Estimates, from a fitted model

Columns: ML-estimated band gap [eV]; ML-estimated fusion temperature [kelvin]
Zn2NF: 3.28, 1505
SrLiSb3S6: 1.71, 933
Fe1.4Al0.6O3: 2.28, 1835
RbInSn2Ge2Se10: 1.79, 951
Si0.95Mn0.05Ge (P3m1, #156): 0.89, 1176
P21/m In0.98Ga0.02S3: 2.21, 924
Te2In0.2AgGa0.8 (I-42d, #122): 1.22, 989
BaLa2Se5O14: 4.75, 1076
Sr5(Nd7O13)2: 4.75, 2401
CaP2 (P21/c, #14): 1.43, 1369
CsLaMgSe3: 3.07, 1444
RbNdSiS4 (P21, #4): 3.56, 1342
AsIn0.5Al0.5: 1.56, 1367
LaCdO3 (Pnma, #62): 3.39, 1806
Ga1.5Cu0.5Se2.01: 1.66, 1288
Y3LuS6: 2.39, 1831